## Pt2Ni3Al8 (Cmmm)
ML-r2SCAN results
−ε′/ε″ (633 nm): 0.78

## YAuSi (No. 60)
ML-r2SCAN results
−ε′/ε″ (633 nm): 0.01